# Learned estimates of DFT results for possibly hypothetical materials (not simulated directly)

With ML-r²SCAN+rVV10, we obtain for melt-quenched amorphous ZnMgOx (Zn:Mg = 65:35) (remark: a learned potential made the glass) a per-atom formation energy of -2.0 eV per atom.
With ML-r2SCAN, we obtain for Pt3Cr2Al (space group P4/mmm) a G of 104 GPa.
Calculations on AlSb/Cd0.5Mg0.5Se0.6875Te0.3125 on InP(110) with ML-HSE06+SOC (remark: this method failed a lab check) yield a conduction-band offset (Cd0.5Mg0.5Se0.6875Te0.3125 minus AlSb) of -0.3 eV.
Calculations on the R-3m NaScO2(10-14)/P6_3/mmc molybdenum ditelluride (0001) interface with ML-r²SCAN+rVV10 with HSE06 band edges yield a valence-band offset (NaScO2 minus MoTe2) of -1.0 eV.
Calculations on a (21-1)-oriented surface of Nd2YScO6 (space group P2_1/c) with ML-r2SCAN (remark: 4f levels left out) yield an ionization energy of 5.8 eV.
With ML-r2SCAN, we obtain for a (101)-oriented surface of BaDyCo2O5 (space group P4/mmm) a vacuum work function of 3.4 eV.
With ML-r²SCAN+rVV10, we obtain for P4/nmm LaOBr(001) on Fm-3m Cu(100), fit 4 (remark: this method failed a lab check) a work of separation of 0.6 J/m2.
Calculations on amorphous C68Ti17Si8La7 oxide with ML-r²SCAN+rVV10 (remark: a learned potential made the glass) yield a per-atom formation energy of -2.5 eV per atom.
Calculations on 4H-SiC covered by Sr0.6La0.4O0.87N0.22 with ML-r²SCAN with hybrid band edges (remark: a learned potential made the glass; this method failed a lab check) yield a conduction band offset (CBO, Sr0.6La0.4O0.87N0.22 relative to 4H-SiC) of -0.7 eV.
With ML-r²SCAN with HSE06 band edges, we obtain for Si-site B (BSi) in SiP2O7 (space group P6_3/m) (remark: further charges may be stable) an acceptor ionization energy (0/-1) of 2.3 eV.
Calculations on Na2LaNpO6 (space group Pc) (temperature: 300) with ML-r2SCAN yield an isotopically pure average lattice thermal conductivity at 300 K (r2SCAN, BTE) of 1.4 W/(m K).
Calculations on AlPdPt2 (space group I4/mmm) with ML-r2SCAN yield an estimated VBM–CBM gap of 0.0 eV.
With ML-r²SCAN+D3, we obtain for amorphous Ge9Sb15Ga6Se70 (remark: a learned potential made the glass) a ΔE_form of -0.2 eV per atom.
Calculations on Zr4PtZn (space group P-3m1) with ML-r2SCAN yield a B0 of 118 GPa.
With ML-r2SCAN, we obtain for a (101)-oriented surface of BaMg4GeSi2 (space group P4/mmm) a surface energy of 0.8 J/m2.
With ML-r2SCAN, we obtain for a film of Mo3Ge on zinc telluride (001) an interfacial energy per unit area (γ_int) of 1.6 J/m2.